# Estimates from a network trained on simulations for real and hypothetical materials

When amorphous N34Sr34Sc32 at 2.682 g/cm³ is calculated with ML-r²SCAN+rVV10 (remark: a learned potential made the glass), the formation energy is -0.9 eV/atom.